crystal	symmetry	theory	static relative permittivity
Ba<sub>3</sub>SrNb<sub>2</sub>O<sub>9</sub>	P-3m1	ML-r2SCAN	75
Ba(BF<sub>4</sub>)F	P2<sub>1</sub>	ML-r2SCAN	6.8
LaSi<sub>3</sub>N<sub>5</sub>	P2<sub>1</sub>2<sub>1</sub>2<sub>1</sub>	ML-r²SCANh	13.7
RbBa4Zr4N8F	P4/nmm	ML-r²SCANh	28.9
MgCdZn2Si3As6S	P1	ML-HSEsol	11.0
InGeAsS	P3m1	ML-r²SCAN and r²SCAN+rVV10	11.1
BaSrCaAs<sub>2</sub>	Pmc2<sub>1</sub>	ML-r2SCAN	17.4
NaSnBrF<sub>2</sub>	P2<sub>1</sub>/m	ML-r2SCAN	12.6